A fitted model's guesses for materials that may not exist (not calculations):

ML-r²SCAN+rVV10 run on Fm-3m PaN(110) on F-43m ZnS(110) (remark: this method failed a lab check) finished: W_sep = 1.58 J/m²
ML-r2SCAN meta-GGA run on CsTi2SbO6 [P4mm] finished: bulk modulus K = 46.0 GPa
ML-r²SCAN with HSE06 band edges run on Ni2MnS3 [R-3c], F on S's site (remark: further charges may be stable) finished: transition level ε(0/+1) measured from the VBM = 0.96 eV
ML-r²SCAN+rVV10 run on C8H9F8N4NiP [C2/c] finished: predicted energy band gap = 2.36 eV
ML-HSE06 hybrid DFT run on TiSn5O12 [C2], C-for-O substitution (C(O)) (remark: further charges may be stable) finished: transition level ε(-1/0) measured from the VBM = 2.80 eV
ML-r²SCAN with HSE06's shift run on amorphous Y43Al33Si24 oxide (remark: a learned potential made the glass; this method failed a lab check) finished: predicted Tauc gap = 6.03 eV
ML-r2SCAN meta-GGA run on ZrTi in contact with a-HfSiO4 (remark: a learned potential made the glass) finished: W_sep (unrelaxed) = 3.15 J/m²
ML-r²SCAN+rVV10 run on PbSe2O3 [Pbca] finished: conduction-band effective mass = 0.97 m0
ML-r2SCAN meta-GGA run on Zr3Pd4P3 [Pnma] finished: predicted energy band gap = 0.00 eV
ML-r2SCAN meta-GGA run on Au2Ga/AlGaN2(10-10) interface finished: interface energy per unit area = 1.07 J/m²
ML-r²SCAN with HSE06 band edges run on K2Ti3O7 [P21/m], O self-interstitial (O(i)) (remark: further charges may be stable) finished: transition level ε(0/+1) measured from the VBM = 1.35 eV
ML-r2SCAN meta-GGA run on VSi2/BeTe(110) interface finished: interface energy per unit area = 1.74 J/m²